Machine-learning estimates, not calculations

Fm-3m ThSe(100) on top of Fm-3m Th(110)
functional: ML-predicted r²SCAN+rVV10
W_sep: 1.5 J m-2

P63/mmc Be(10-10) on top of P41212 TeO2(101)
functional: ML-predicted r²SCAN+rVV10
remark: this method failed a lab check: work of separation
W_sep: 1.7 J m-2

Pm-3m ZrRh3(100) on Fddd RuGa2(001)
functional: ML-predicted r²SCAN+rVV10
remark: this method failed a lab check: work of separation
W_sep: 4.1 J m-2

CuPd(110) bonded to B-terminated Ta2B(001)
functional: ML-predicted r²SCAN+rVV10
remark: this method has passed no lab check, and failed one on pairs that react
W_sep: 4 J m-2

P21/m HfSe3(001) on top of Fm-3m BaF2(111)
functional: ML-predicted r²SCAN+rVV10
W_sep: 0.3 J m-2

P4/mmm MnPd(110) on top of Pbam Y4C5(100)
functional: ML-predicted r²SCAN+rVV10
W_sep: 1.8 J m-2

P2/c YTaO4(001) on top of P63/mmc Na3P(0001)
functional: ML-predicted r²SCAN+rVV10
W_sep: 0.5 J m-2

P4/nmm ZrSiS(001) on top of P2/c ScTaO4(010)
functional: ML-predicted r²SCAN+rVV10
remark: this method failed a lab check: work of separation
W_sep: 1.1 J m-2

Pm-3m Ti3AlN(110) on P63/mcm Zr5Al3C(10-11)
functional: ML-predicted r²SCAN+rVV10
W_sep: 3.7 J m-2

P-3m1 Ni2In3(01-11) on top of P-4m2 CdZnTe2(001) [zincblende (100)]
functional: ML-predicted r²SCAN+rVV10
remark: this method failed a lab check: work of separation
W_sep: 0.9 J m-2

I4/mmm ZrAl3(001) on top of Fm-3m Rb2Se(111)
functional: ML-predicted r²SCAN+rVV10
remark: this method failed a lab check: work of separation
W_sep: 0.3 J m-2

Im-3m Ta(100) on top of Fm-3m YSe(100)
functional: ML-predicted r²SCAN+rVV10
W_sep: 1.8 J m-2